Estimated by a model fitted to DFT

Compound & Symmetry & Case & Method & Remark & Result \\
\hline
diamond cubic Si & Fd-3m & V_Si-Na_i complex & ML-HSE06 & shallow levels aren't counted & +1/0 level, VBM-referenced 0.23 eV \\
HfZrO4 & Pc & interstitial Li next to an extra, interstitial Mn atom, an ordered alloy & surrogate HSE06 & shallow levels aren't counted & ε(+2/+1) referenced to the valence band edge 3.46 eV \\
diamond-cubic Ge & Fd-3m & interstitial F as a nearest neighbour of the B-on-Ge substitution & ML-estimated HSE06 & shallow levels aren't counted & 0/-2 level relative to the VBM 0.58 eV \\
β-Ga2O3 & - & substitutional P on the Ga sublattice beside C substituting for O & estimated HSE06 & shallow levels aren't counted & transition level above valence band (+2/+1) 2.69 eV \\
θ-Al2O3 & - & complex of substitutional Ca on the Al sublattice and substitutional Se on the O sublattice & ML-estimated HSE06 & shallow levels aren't counted & location of ε(+2/+1) above the valence band edge 1.04 eV \\
monoclinic ZrO2 & P21/c & extra, interstitial Cu atom beside Mn substituting for Zr & ML-HSE06 & shallow levels aren't counted & location of ε(-1/-2) above the valence band edge 4.8 eV \\
wurtzite AlN & - & C on Al's site next to Y on Al's site & estimated HSE06 & shallow levels aren't counted & transition level above valence band (-1/-2) 4.92 eV \\
2H-WSe2 & P63/mmc & Cl_Se substitution next to strontium on the tungsten site & ML-HSE06 & shallow levels aren't counted & transition level above valence band (-1/-2) 0.85 eV \\
BN & F-43m & nearest-neighbour configuration of Ba on the B sublattice and the C-on-B substitution & surrogate HSE06 & shallow levels aren't counted & ε(+2/+1) referenced to the valence band edge 0.6 eV \\
4H-SiC & P63mc & niobium in place of one carbon atom next to a lithium interstitial & surrogate HSE06 & shallow levels aren't counted & transition level above valence band (+1/0) 2.36 eV \\
wurtzite GaN & - & Si on N's site next to interstitial Cu & ML-predicted HSE06 & shallow levels aren't counted & +1/0 level, VBM-referenced 1.21 eV \\
C & Fd-3m & complex of S at a C site and substitutional Te on the C sublattice & ML-predicted HSE06 & shallow levels aren't counted & thermodynamic +1/0 level above the valence band 3.02 eV \\